Rough figures, taken from calculations and perturbed at random.

Density functional theory with approximate DFT-HSE06 puts the binding energy Eb (EF at midgap, energy cost of separating the pair) for a H interstitial defect next to a substitutional Hf impurity at the La site in hexagonal lanthanum oxide at about 0.40 eV.
Approximate DFT-HSE06 predicts the binding energy Eb ((Ge_Ga-In_Ga) (q = +1) formed from Ge_Ga (q = +1) + In_Ga (q = 0), energy cost of separating the pair) for a substitutional In impurity at the Ga site next to a substitutional Ge impurity at the Ga site in monoclinic gallium oxide to be -0.16 eV.
Approximate DFT-r2SCAN puts the binding energy Eb ((La_Hf-N_O) (q = +2) formed from La_Hf (q = -1) + N_O (q = +3), energy cost of separating the pair) for La on Hf's site next to N on O's site in HfZrO4 (Pc, an ordered alloy) at about 1.0 eV.
For a substitutional Si impurity at the Y site next to a substitutional Ca impurity at the Y site in C-type yttrium oxide, the binding energy Eb ((Ca_Y-Si_Y) (q = 0) formed from Ca_Y (q = -1) + Si_Y (q = +1), energy cost of separating the pair) expected from approximate PBE0 is 0.21 eV.
If you need the binding energy Eb ((v_O-v_Zr) (q = +1) formed from v_O (q = +2) + v_Zr (q = -1), energy cost of separating the pair) for a vacancy of O next to a vacancy of Zr in HfZrO4 (Pc, an ordered alloy) (remark: the host may rearrange around v_O–v_Zr(+1); the host may rearrange around v_Zr(-1); v_Zr can rearrange into a lower defect), approximate DFT-HSE06 gives about 2.14 eV.
Note that the approximate DFT-HSE06 binding energy Eb ((Y_Zr-H_i) (q = -2) formed from Y_Zr (q = -1) + H_i (q = -1), energy cost of separating the pair) for a H interstitial defect next to a substitutional Y impurity at the Zr site in HZO (No. 7, an ordered alloy) is 0.21 eV.
If you need the binding energy Eb (EF at the VBM, energy cost of separating the pair) for Si on Ga's site next to interstitial F in wurtzite GaN (P63mc) (remark: Si_Ga–F_i(+2) can rearrange into a lower defect; F_i can rearrange into a lower defect), approximate DFT-HSE06 gives -0.67 eV.
Next is a F interstitial defect next to a substitutional Li impurity at the Ga site in gallium nitride (remark: Li_Ga–F_i can rearrange into a lower defect; F_i can rearrange into a lower defect), where approximate DFT-HSE06 puts the binding energy Eb (EF at the CBM, energy cost of separating the pair) at about -0.52 eV.
